{"compound": "In0.5625Ga0.4375As/Zn0.5Cd0.3125Mg0.1875Te, (001) orientation, at the in-plane lattice constant of InP", "method": "ML-HSE06 with spin–orbit coupling", "remark": "this method failed a lab check", "valence band offset Ev(first layer) − Ev(second layer) [eV]": -0.08}
{"compound": "Al0.4375Ga0.5625Sb/In0.1875Al0.8125As0.4375Sb0.5625, (001) orientation, at the in-plane lattice constant of Al0.875Ga0.125Sb", "method": "ML-HSE06 with spin–orbit coupling", "remark": "this method failed a lab check", "valence band offset Ev(first layer) − Ev(second layer) [eV]": 0.31}
{"compound": "In0.25Ga0.75As0.75Sb0.25/In0.875Al0.125As0.1875P0.8125, (001) orientation, at the in-plane lattice constant of In0.875Al0.125As", "method": "ML-HSE06 with spin–orbit coupling", "remark": "this method failed a lab check", "valence band offset Ev(first layer) − Ev(second layer) [eV]": 0.59}
{"compound": "In0.8125Al0.1875As0.1875P0.8125/In0.4375Ga0.5625As, (001) orientation, at the in-plane lattice constant of GaAs", "method": "ML-HSE06 with spin–orbit coupling", "remark": "this method failed a lab check", "valence band offset Ev(first layer) − Ev(second layer) [eV]": -0.48}
{"compound": "Al0.125Ga0.875As0.625Sb0.375/AlAs0.75P0.25 on InP(001)", "method": "ML-HSE06 with spin–orbit coupling", "remark": "this method failed a lab check", "valence band offset Ev(first layer) − Ev(second layer) [eV]": 0.77}
{"compound": "ZnSe/In0.3125Al0.6875P, (001) orientation, at the in-plane lattice constant of In0.8125Ga0.1875P", "method": "ML-HSE06 with spin–orbit coupling", "remark": "this method failed a lab check", "valence band offset Ev(first layer) − Ev(second layer) [eV]": -0.18}
{"compound": "In0.0625Ga0.9375N/GaN on GaN(0001)", "method": "ML-HSE06 with spin–orbit coupling", "remark": "this method failed a lab check", "valence band offset Ev(first layer) − Ev(second layer) [eV]": 0.08}
{"compound": "Al0.125Ga0.875As0.5625Sb0.4375/In0.6875Ga0.3125As on InP(110)", "method": "ML-HSE06 with spin–orbit coupling", "remark": "this method failed a lab check", "valence band offset Ev(first layer) − Ev(second layer) [eV]": 0.23}
{"compound": "GaAs0.8125P0.1875/GaAs0.4375P0.5625, (001) orientation, at the in-plane lattice constant of GaAs", "method": "ML-HSE06 with spin–orbit coupling", "remark": "this method failed a lab check", "valence band offset Ev(first layer) − Ev(second layer) [eV]": 0.10}
{"compound": "In0.5Al0.0625Ga0.4375As/In0.6875Al0.3125As0.5P0.5, (001) orientation, at the in-plane lattice constant of GaAs", "method": "ML-HSE06 with spin–orbit coupling", "remark": "this method failed a lab check", "valence band offset Ev(first layer) − Ev(second layer) [eV]": 0.36}
{"compound": "ZnS0.3125Se0.1875Te0.5/Si0.125Ge0.875, (110) orientation, at the in-plane lattice constant of GaAs", "method": "ML-HSE06 with spin–orbit coupling", "remark": "this method failed a lab check", "valence band offset Ev(first layer) − Ev(second layer) [eV]": -0.94}
{"compound": "AlSb/In0.5625Al0.4375As, (001) orientation, at the in-plane lattice constant of InP", "method": "ML-HSE06 with spin–orbit coupling", "remark": "this method failed a lab check", "valence band offset Ev(first layer) − Ev(second layer) [eV]": 0.70}
{"compound": "InAs0.8125P0.1875/In0.5625Al0.4375P on InP(001)", "method": "ML-HSE06 with spin–orbit coupling", "remark": "this method failed a lab check", "valence band offset Ev(first layer) − Ev(second layer) [eV]": 0.57}
{"compound": "InP0.4375Sb0.5625/In0.6875Al0.3125Sb on GaAs(110)", "method": "ML-HSE06 with spin–orbit coupling", "remark": "this method failed a lab check", "valence band offset Ev(first layer) − Ev(second layer) [eV]": -0.34}
{"compound": "In0.5625Al0.4375As/In0.3125Al0.0625Ga0.625As0.8125P0.1875, (001) orientation, at the in-plane lattice constant of InP", "method": "ML-HSE06 with spin–orbit coupling", "remark": "this method failed a lab check", "valence band offset Ev(first layer) − Ev(second layer) [eV]": -0.24}
{"compound": "Cd0.25Mg0.75S0.0625Te0.9375/CdS, (001) orientation, at the in-plane lattice constant of CdTe", "method": "ML-HSE06 with spin–orbit coupling", "remark": "this method failed a lab check", "valence band offset Ev(first layer) − Ev(second layer) [eV]": 0.37}
{"compound": "In0.75Ga0.25P/In0.25Ga0.75As, (001) orientation, at the in-plane lattice constant of InP", "method": "ML-HSE06 with spin–orbit coupling", "remark": "this method failed a lab check", "valence band offset Ev(first layer) − Ev(second layer) [eV]": -0.44}
{"compound": "In0.25Ga0.75As0.4375P0.5625/Al0.75Ga0.25As, (110) orientation, at the in-plane lattice constant of Al0.9375Ga0.0625As", "method": "ML-HSE06 with spin–orbit coupling", "remark": "this method failed a lab check", "valence band offset Ev(first layer) − Ev(second layer) [eV]": 0.21}
{"compound": "Al0.1875Ga0.8125N/In0.25Al0.75N on ZnO(0001)", "method": "ML-HSE06 with spin–orbit coupling", "remark": "this method failed a lab check", "valence band offset Ev(first layer) − Ev(second layer) [eV]": 0.13}
{"compound": "In0.8125Ga0.1875As/In0.375Ga0.625Sb on InAs(001)", "method": "ML-HSE06 with spin–orbit coupling", "remark": "this method failed a lab check", "valence band offset Ev(first layer) − Ev(second layer) [eV]": -0.69}
{"compound": "Ge/In0.75Ga0.25As0.1875P0.8125 on Ge(110)", "method": "ML-HSE06 with spin–orbit coupling", "remark": "this method failed a lab check", "valence band offset Ev(first layer) − Ev(second layer) [eV]": 0.72}
{"compound": "GaAs0.875P0.125/Zn0.625Mg0.375Se, (001) orientation, at the in-plane lattice constant of GaAs", "method": "ML-HSE06 with spin–orbit coupling", "remark": "this method failed a lab check", "valence band offset Ev(first layer) − Ev(second layer) [eV]": 1.17}
{"compound": "In0.5Al0.5P/In0.125Al0.875As0.125Sb0.875 on GaAs(110)", "method": "ML-HSE06 with spin–orbit coupling", "remark": "this method failed a lab check", "valence band offset Ev(first layer) − Ev(second layer) [eV]": -1.48}
{"compound": "InAs0.125P0.4375Sb0.4375/In0.875Ga0.125As0.6875P0.3125, (001) orientation, at the in-plane lattice constant of InP", "method": "ML-HSE06 with spin–orbit coupling", "remark": "this method failed a lab check", "valence band offset Ev(first layer) − Ev(second layer) [eV]": 0.55}
{"compound": "Al0.625Ga0.375As/In0.5625Al0.4375P, (110) orientation, at the in-plane lattice constant of GaAs", "method": "ML-HSE06 with spin–orbit coupling", "remark": "this method failed a lab check", "valence band offset Ev(first layer) − Ev(second layer) [eV]": 0.34}
{"compound": "Al0.8125Ga0.1875As/GaAs0.5P0.5, (001) orientation, at the in-plane lattice constant of GaAs", "method": "ML-HSE06 with spin–orbit coupling", "remark": "this method failed a lab check", "valence band offset Ev(first layer) − Ev(second layer) [eV]": -0.33}
{"compound": "Zn0.875Mg0.125Se0.25Te0.75/AlAs, (001) orientation, at the in-plane lattice constant of InP", "method": "ML-HSE06 with spin–orbit coupling", "remark": "this method failed a lab check", "valence band offset Ev(first layer) − Ev(second layer) [eV]": 0.20}
{"compound": "Al0.75Ga0.25N/In0.25Ga0.75N, (0001) orientation, at the in-plane lattice constant of AlN", "method": "ML-HSE06 with spin–orbit coupling", "remark": "this method failed a lab check", "valence band offset Ev(first layer) − Ev(second layer) [eV]": -1.03}
{"compound": "Si0.65625Ge0.34375/AlAs0.6875P0.3125, (001) orientation, at the in-plane lattice constant of Si", "method": "ML-HSE06 with spin–orbit coupling", "remark": "this method failed a lab check", "valence band offset Ev(first layer) − Ev(second layer) [eV]": 0.62}
{"compound": "In0.5Al0.1875Ga0.3125As/In0.9375Al0.0625As0.75P0.25 on GaSb(001)", "method": "ML-HSE06 with spin–orbit coupling", "remark": "this method failed a lab check", "valence band offset Ev(first layer) − Ev(second layer) [eV]": 0.13}
{"compound": "In0.25Ga0.75As/In0.375Al0.625As0.9375P0.0625 on InP(001)", "method": "ML-HSE06 with spin–orbit coupling", "remark": "this method failed a lab check", "valence band offset Ev(first layer) − Ev(second layer) [eV]": 0.39}
{"compound": "In0.5625Ga0.4375As/Hg0.0625Zn0.9375Te, (001) orientation, at the in-plane lattice constant of GaSb", "method": "ML-HSE06 with spin–orbit coupling", "remark": "this method failed a lab check", "valence band offset Ev(first layer) − Ev(second layer) [eV]": 0.18}